These calculated values have been blurred a little, so none is exact

Compound & Symmetry & Case & Functional & Remark & Result \\
\hline
monoclinic ZrO2 & P21/c & H at an interstitial site next to La on the Zr sublattice & approximate HSE06 & the host may rearrange around La_Zr–H_i(+2) & +2/+1 level, VBM-referenced 0.15 eV \\
corundum (Al2O3) & - & complex of Ge at an Al site and substitutional La on the Al sublattice & approximate HSE06 & some electrons of Ge_Al–La_Al(-3) may be the host's own; some electrons of Ge_Al(-3) may be the host's own & energy gain upon Ge_Al(-3) + La_Al(0) → Ge_Al–La_Al(-3) 0.82 eV \\
baddeleyite-type HfO2 & - & W on Hf's site & approximate HSE06 & - & location of ε(+1/0) above the valence band edge 3.46 eV \\
diamond cubic Si & Fd-3m & In_Si-Te_Si pair & approximate HSE06 & - & reaction energy gain for In_Si(-1) + Te_Si(+1) → In_Si–Te_Si(0) 0.88 eV \\
4H-carborundum & - & Si-site Ga neighboring Si-site vanadium & approximate DFT-HSE06 & - & binding energy Eb for neutral defects (positive = bound) 1.39 eV \\
wurtzite AlN & - & nearest-neighbor pair of an extra, interstitial N atom and S in place of one N atom & approximate HSE06 & the host may rearrange around S_N–N_i(+2) & binding energy (positive if they attract) (S_N(+1) + N_i(+1) → S_N–N_i(+2)) -1.23 eV \\
Hf0.5Zr0.5O2 in hafnia's polar orthorhombic form, with Hf and Zr in alternate (001) planes & - & nearest-neighbor pair of a Ta_Hf substitution and Sc on the Hf site & approximate HSE06 & - & +1/0 thermodynamic level (from VBM) 0.62 eV \\
InGaZnO4 & P2/m & Li_Zn-V_Zn pair, an ordered alloy & approximate HSE06 & - & fixed-charge binding energy (q = -3) -1.06 eV \\
α-GaN & - & Cd on Ga's site next to P on N's site & approximate HSE06 & Cd_Ga–P_N(+5) can rearrange into a lower defect; Cd_Ga–P_N(+5) may not be converged; Cd_Ga–P_N(+4) can rearrange into a lower defect; Cd_Ga–P_N(+4) may not be converged; Cd_Ga–P_N can rearrange into a lower defect & +5/+4 level relative to the VBM 0.4 eV \\
In0.5Ga0.5As, with In and Ga in alternate (001) planes (the real alloy is mostly random) & - & first-neighbour pair formed by interstitial H and one Zn atom in place of a host Ga atom & approximate HSE06 & - & binding energy (positive if they attract) (Zn_Ga(-1) + H_i(+1) → Zn_Ga–H_i(0)) 1 eV \\
bulk hexagonal BN & - & N at a B site beside a B atom occupying a N site & approximate HSE06 & - & transition level for 0/-2 relative to the VBM 2.75 eV \\
Si3N4 & - & interstitially diffusing La in the +3 charge state, β-phase & approximate HSE06 & - & hopping barrier for long-range diffusion (along [0 0 1]) 0.01 eV \\
diamond & - & substitutional S on the C sublattice & approximate HSE06 & - & E(+1/0) − E_VBM 3.63 eV \\
zircon, ZrSiO4 & - & N occupying one O site adjacent to Al on the Si sublattice & approximate HSE06 & - & binding energy (positive if they attract) (Al_Si(-1) + N_O(0) → Al_Si–N_O(-1)) -0.13 eV \\
germanium & - & substitutional P on the Ge site and the V_Ge defect side by side & approximate HSE06 & - & stabilization energy of the pair in P_Ge(+1) + v_Ge(-3) → P_Ge–v_Ge(-2) 1.01 eV \\